indium niobate (P2/c), point defect Mg_In, at the chemical potential limit most favorable to the defect by ML-r2SCAN with HSE06 band edges (remark: further charges may be stable) -> formation energy with the Fermi level at midgap 0.24 eV
(10-17) Y2Ru3Mn surface (R-3m) by ML-r²SCAN -> surface energy σ 1.79 J/m2
vanadium(II) phosphate (C2/m) by ML-r2SCAN+U -> shear modulus μ 75 GPa
Zr3NbCo8 (R3m), (01-15) surface by ML-r²SCAN -> surface energy σ 2.45 J/m2
GaN(10-10) with a Hf overlayer by ML-r²SCAN -> interface energy per unit area -2.57 J/m2
Li2AuSn2 (I4_1/amd) by ML-r²SCAN -> predicted band-gap energy 0.00 eV
amorphous SiO2/HfO2 with an oxide layer of 50% V and 50% W by ML-r²SCAN (remark: a learned potential made the glass; this method failed a lab check; the HfO2 is largely crystalline) -> Vth change -0.216 V
melt-quenched amorphous Hf0.57Zr0.29Mg0.14Ox by ML-r2SCAN+rVV10 (remark: a learned potential made the glass) -> Young's modulus (Y) 144 GPa